{"compound": "Zn/AlAs (110)", "method": "ML-r²SCAN", "interface energy [J/m²]": 0.78}
{"compound": "TiSi/InAs (110)", "method": "ML-r²SCAN", "interface energy [J/m²]": 0.88}
{"compound": "Cr₃Si/6H-SiC (0001)", "method": "ML-r²SCAN", "interface energy [J/m²]": 2.74}
{"compound": "Ta2Si on Cd2SeTe(110)", "method": "ML-r²SCAN", "interface energy [J/m²]": 1.38}
{"compound": "Ta2AlC on 3C-SiC(110)", "method": "ML-r²SCAN", "interface energy [J/m²]": 1.70}
{"compound": "MgGa2 on 3C-SiC(110)", "method": "ML-r²SCAN", "interface energy [J/m²]": 1.92}
{"compound": "HfNi₂Ga/InAs (110)", "method": "ML-r²SCAN", "interface energy [J/m²]": 0.53}
{"compound": "Eu/ZnTe (001)", "method": "ML-r²SCAN", "interface energy [J/m²]": -4.10}
{"compound": "YAu/GaN (0001)", "method": "ML-r²SCAN", "interface energy [J/m²]": 0.63}
{"compound": "ScGe/BAs (001)", "method": "ML-r²SCAN", "interface energy [J/m²]": 0.23}
{"compound": "ZrSi₂/ZnTe (001)", "method": "ML-r²SCAN", "interface energy [J/m²]": 0.20}
{"compound": "YIr on 6H-SiC(000-1)", "method": "ML-r²SCAN", "interface energy [J/m²]": 1.26}
{"compound": "CuS/6H-SiC (0001̄)", "method": "ML-r²SCAN", "interface energy [J/m²]": 1.20}
{"compound": "TaSi₂/GaP (100)", "method": "ML-r²SCAN", "interface energy [J/m²]": 1.54}
{"compound": "Ga/c-BN (001)", "method": "ML-r²SCAN", "interface energy [J/m²]": 4.28}
{"compound": "PtGe/Cd₂SeTe (110)", "method": "ML-r²SCAN", "interface energy [J/m²]": 0.78}